1. Co3Cu2 (space group I4/mmm), (001) surface: ML-RPBE DFT-RPBE adsorption energy E_ads of H 0.00 eV
2. Mg5Sb3H (space group P63/mcm): ML-r2SCAN static εr 35.1